Rough figures, taken from calculations and perturbed at random.

In the approximate PBE0 description of an aluminum–nitrogen divacancy in wurtzite aluminium nitride (remark: v_Al can rearrange into a lower defect), the pairing energy for (V_{Al}–V_{N})× formed from V_{Al}′ + V_{N}• (energy cost of separating the pair) is 2.88 eV.
The approximate HSE06 hybrid DFT result for the pairing energy for (N_{P}–N_{P})× formed from N_{P}× + N_{P}× (energy cost of separating the pair) of N on the P site complexed with N on the P site in zinc blende gallium monophosphide (F4̄3m) is 0.0 eV.
Approximate HSE06 hybrid DFT | antisite N on the B sublattice complexed with a B monovacancy in h-boron nitride (remark: N_B–v_B(+3) can rearrange into a lower defect; a lower state of N_B–v_B(+3) may be missing; N_B–v_B(+3) may not be converged; N_B(+2) may not be converged; v_B can rearrange into a lower defect) | pairing energy for (N_{B}–V_{B})••• formed from N_{B}•• + V_{B}× + h⁺ (energy cost of separating the pair) | 4.14 eV
Applied to N on O's site next to N on O's site in α-quartz GeO2 (P3121), approximate HSE06 hybrid DFT gives the pairing energy for Fermi energy at the conduction band edge (energy cost of separating the pair) as -0.29 eV.
Approximate HSE06 hybrid DFT puts the pairing energy for (F_{O}–Mo_{In})•••• formed from F_{O}• + Mo_{In}••• (energy cost of separating the pair) for F on the O site complexed with Mo on the In site in bixbyite diindium trioxide at -0.9 eV.
For F on the O site complexed with Sc on the Hf site in ferroelectric orthorhombic hafnium(IV) oxide, the approximate HSE06 hybrid DFT pairing energy for Fermi energy at mid-gap (energy cost of separating the pair) is about 0.47 eV.
Q: What is the approximate r2SCAN meta-GGA pairing energy for (Mg_{Ga}–Hᵢ)× formed from Mg_{Ga}′ + Hᵢ• (energy cost of separating the pair) for Mg on the Ga site complexed with a H interstitial in wurtzite gallium mononitride? A: 0.6 eV.
Approximate PBE0 predicts the pairing energy for (Ti_{Hf}–Zr_{Hf})′′ formed from Ti_{Hf}′′ + Zr_{Hf}× (energy cost of separating the pair) for Ti on the Hf site complexed with Zr on the Hf site in hafnium(IV) oxide (Pca2₁) to be 0.1 eV.
We consider Be on Al's site next to Ca on Al's site in wurtzite AlN (P63mc), for which the approximate PBE0 pairing energy for (Be_{Al}–Ca_{Al})′ formed from Be_{Al}′ + Ca_{Al}× (energy cost of separating the pair) is 0.5 eV.
For Sc on the Hf site complexed with Y on the Hf site in ordered Hf₀.₅Zr₀.₅O₂ (Pc, ordered mixed crystal), approximate PBE0 gives the pairing energy for (Sc_{Hf}–Y_{Hf})× formed from Sc_{Hf}× + Y_{Hf}× (energy cost of separating the pair) as about 0.68 eV.
